Estimates, from a fitted model

Columns: ML-estimated bandgap [eV]; ML-estimated ε_0; ML-estimated thermal conductivity κ [W/(m K)]
Cd₄Sb₂Br₃, 1.87 15 0.74
TlSiBiS4, 1.76 29 0.60
CsP₂Br₁₁, 2.81 5.8 0.59
MnIn₂CoO₆, 1.41 19 3.50
Zn₃In₄Se₈S, 2.04 10 2.44
Ba₂HfMo₂Se₃S₅, 1.18 16 1.00
SbCNBr₄O, 2.82 9 0.87
CuW₀.₇Mo₀.₃F₆, 1.88 5.8 1.31
GeP₅, 0.83 13 7.4
InCr(SbO₃)₂ (#148), 2.15 18 2.10
Na₂Sn₂Sr₃Se₈, 2.13 12 0.75
Sb₂Se₂.₁₂S₀.₈₈ (#62), 1.26 90 0.90
In₀.₉Ga₀.₁AlP₂, 2.38 11 11.4
Ca₃Ga₂N₄, 2.90 18 4.69
Cs₂WCl₅.₅₆Br₀.₄₄, 1.66 6.1 0.80
BeNd₂Se₄, 1.95 17 1.21